Surrogate-model predictions

Task: estimate the estimated HSE06 result for N at the O position paired with an interstitial Mn atom (N_O–Mn_i) in HfO2 [Pca21].
Answer: binding energy (positive if they attract) (between neutral defects) 2.55 eV